NaY8InS13 (R-3m), (0001) surface, from the bulk band edges
functional: ML-r²SCAN
ionisation energy: 4.5 eV

Y₂MgPtO₆(010) slab (P2₁/c, no. 14), from the bulk band edges
functional: ML-r²SCAN
ionisation energy: 6.0 eV

ordered Ge₀.₂₅Si₀.₇₅(101) slab (Pmma, no. 51), from the bulk band edges
functional: ML-r²SCAN
ionisation energy: 4.9 eV

Rb₄CdF₆(112̄0) slab (R3̄c, no. 167), from the bulk band edges
functional: ML-r²SCAN+rVV10
ionisation energy: 6.1 eV

CaAg₂HfO₄(121) slab (Pbcn, no. 60), from the bulk band edges
functional: ML-r²SCAN
ionisation energy: 5.5 eV

CuMnCl3 (C2/m), (101) surface, from the bulk band edges
functional: ML-HSE
ionisation energy: 6.6 eV

Li₂MoS₄(110) slab (Pnma, no. 62), from the bulk band edges
functional: ML-HSE
ionisation energy: 7.1 eV

ordered Mg₀.₅Zn₀.₅Al₂S₄(110) slab (F4̄3m, no. 216), from the bulk band edges
functional: ML-HSE
ionisation energy: 7.3 eV

BaC₂O₄(012) slab (P1̄, no. 2), from the bulk band edges
functional: ML-HSE
ionisation energy: 7.4 eV

RbVF₄(010) slab (P2/c, no. 13), from the bulk band edges
functional: ML-r²SCAN+U
ionisation energy: 4.3 eV

Y₂Te₂S(201) slab (Pnma, no. 62), from the bulk band edges
functional: ML-HSE
ionisation energy: 5.4 eV

NaCa₂MoF₈(131) slab (Cmmm, no. 65), from the bulk band edges
functional: ML-r²SCAN+U
ionisation energy: 5.9 eV

Ca3TiN3 (C2), (30-1) surface, from the bulk band edges
functional: ML-HSE
ionisation energy: 2.9 eV

Zn₂GeSb₄(100) slab (Pnma, no. 62), from the bulk band edges
functional: ML-r²SCAN
ionisation energy: 4.6 eV

CdPa₂O₆(100) slab (Immm, no. 71), from the bulk band edges
functional: ML-r²SCAN
ionisation energy: 6.6 eV

Cd₄AlPTe₄(101̄) slab (P2₁, no. 4), from the bulk band edges
functional: ML-r²SCAN+rVV10
ionisation energy: 5.5 eV

Ge₂ClF₃(101) slab (P2₁2₁2₁, no. 19), from the bulk band edges
functional: ML-r²SCAN
ionisation energy: 6.9 eV

BeSnAs₂(113) slab (P4̄m2, no. 115), from the bulk band edges
functional: ML-r²SCAN+rVV10
ionisation energy: 5.0 eV

Li₆Mn₂O₇(101̄) slab (P1̄, no. 2), from the bulk band edges
functional: ML-r²SCAN
ionisation energy: 4.9 eV

TlCdBr₂F(010) slab (P2₁/m, no. 11), from the bulk band edges
functional: ML-r²SCAN+rVV10
ionisation energy: 6.7 eV

Mg₃AsWBrO₇(101) slab (C2, no. 5), from the bulk band edges
functional: ML-r²SCAN
ionisation energy: 6.6 eV

YVO₄(101) slab (I4₁/amd, no. 141), from the bulk band edges
functional: ML-r²SCAN
ionisation energy: 6.0 eV

K₂WO₄(32̄1̄2) slab (R3̄, no. 148), from the bulk band edges
functional: ML-HSE
ionisation energy: 7.4 eV

K2PbCr2O8 (R-3m), (01-12) surface, from the bulk band edges
functional: ML-r²SCAN
ionisation energy: 6.6 eV